Q: What does ML-DFT (r2SCAN) give for the titanium phosphide/H-terminated diamond(111) interface?
A: The energy per unit interface area is 0.87 J/m2.

Task: estimate the ML-DFT (r2SCAN) result for the purple plague/indium phosphide (001) interface.
Answer: energy per unit interface area 0.75 J/m2

Q: What does ML-DFT (r2SCAN) give for the ZrNi/InGaP2(110) interface?
A: The energy per unit interface area is -0.60 J/m2.

Q: What does ML-DFT (r2SCAN) give for the Y5Ge3/SiGe(001) interface?
A: The energy per unit interface area is 0.19 J/m2.

Q: What does ML-DFT (r2SCAN) give for the VCoSi/aluminum antimonide (110) interface?
A: The energy per unit interface area is 1.65 J/m2.

Task: estimate the ML-DFT (r2SCAN) result for the NbSn2/CdZnTe2(001) interface.
Answer: energy per unit interface area 0.78 J/m2

Q: What does ML-DFT (r2SCAN) give for ErH2 on BeTe(001)?
A: The energy per unit interface area is -0.13 J/m2.

Q: What does ML-DFT (r2SCAN) give for Mg2Er on GaN(0001)?
A: The energy per unit interface area is -1.16 J/m2.

Q: What does ML-DFT (r2SCAN) give for the manganese monosilicide/diamond(111) interface?
A: The energy per unit interface area is 3.94 J/m2.

Task: estimate the ML-DFT (r2SCAN) result for Er on GaN(000-1).
Answer: energy per unit interface area -3.20 J/m2

Q: What does ML-DFT (r2SCAN) give for the La5Si3/cadmium selenide (0001) interface?
A: The energy per unit interface area is -2.15 J/m2.

Q: What does ML-DFT (r2SCAN) give for the Nb3Ir/silicon(001) interface?
A: The energy per unit interface area is 0.46 J/m2.